Output of a DFT surrogate for materials that may not exist (not simulated directly).

C1 La1 Sr1 (20-1) (#12) / ML-r2SCAN+rVV10 / isotropic part of the surface stress tensor (positive for tension): 0.1 N/m
Ca1 La1 Pd2 Zn2 (#187) / ML-r2SCAN / daylight transmittance of a 10 nm film: 39 %
Ge1 N2 Na2 (#164), point defect V(N)^0 / ML-r2SCAN / ΔM_tot per vacancy: 1.00 μ_B
Mo1 V5 (#65) / ML-r2SCAN / DOS at EF: 1.3 per eV per atom
tetragonal CuGaS2(110)/orthorhombic AlTaO4(010) heterostructure / ML-r2SCAN+rVV10 with HSE06 band edges / conduction-band edge of the film above that of the substrate: -0.1 eV
NaInSiO4 (Pnma) / ML-r2SCAN / elastic constant C44: 59 GPa
Nd10Si10Pb5Se24S16 (P-1) / ML-r2SCAN+rVV10 / transverse speed of sound: 2.0 km s⁻¹
Ag2 F6 Sr1 (#2) / ML-r2SCAN+rVV10 / predicted band gap volume deformation potential: 0.5 eV